Rough figures, taken from calculations and perturbed at random

monoclinic zirconium oxide, diffusion of the Ti_Zr-Va_Zr complex, 4- charge state
functional: approximate DFT-r2SCAN
migration energy barrier along the [0 0 1] direction: 2.59 eV

BN (P63/mmc), O migration by the interstitial mechanism, hexagonal, charge 0
functional: approximate DFT-r2SCAN
migration energy in the (0 0 1) plane: 0.87 eV

fluorite-type calcium fluoride, Sb interstitial migration, 3+ charge state
functional: approximate DFT-r2SCAN
remark: 4 of the search's elastic bands or relaxations gave no result, which could hide a lower path; r2SCAN's barrier changed by -0.60 eV from the smaller supercell to the larger, so it may not be converged in the cell's size
E_mig for 3D diffusion: 1.75 eV

zinc telluride (ZnTe), diffusion of the As_Te-Va_Te complex, 1+ charge state
functional: approximate DFT-r2SCAN
E_mig for 3D diffusion: 1.85 eV

rhombohedral lithium tantalate, As interstitial migration, 5+ charge state
functional: approximate DFT-r2SCAN
remark: The lowest form's or the saddle's largest moves, in the smaller cell and then in HSE06, add up to over 0.8 Å, so HSE06's value is less sure
E_mig for 3D diffusion: 2.69 eV

polar orthorhombic hafnium dioxide, S interstitial migration, 2+ charge state
functional: approximate DFT-HSE06
migration energy barrier along the [0 0 1] direction: 1.59 eV

3C-silicon carbide, Br interstitial migration, 1- charge state
functional: approximate DFT-HSE06
remark: The final single points moved r2SCAN's barrier by -0.14 eV, so it depends on the k-points, or on which electronic state a run finds
E_mig for 3D diffusion: 1.36 eV

θ-aluminium oxide, diffusion of the Cl_O-Va_O complex, 3+ charge state
functional: approximate DFT-r2SCAN
migration energy barrier along the [0 1 0] direction: 3.06 eV

rutile stannic oxide, Cl interstitial migration, 1+ charge state
functional: approximate DFT-HSE06
migration energy barrier along the [0 0 1] direction: 1 eV

tungsten (W), diffusion of the Zn_W-Va_W complex
functional: approximate DFT-r2SCAN
E_mig for 3D diffusion: 2.16 eV

zinc blende ZnS, In interstitial migration, 1+ charge state
functional: approximate DFT-HSE06
E_mig for 3D diffusion: 0.57 eV

wurtzite beryllia, diffusion of the N_O-Va_O complex, 1+ charge state
functional: approximate DFT-r2SCAN
migration energy in the (0 0 1) plane: 2.92 eV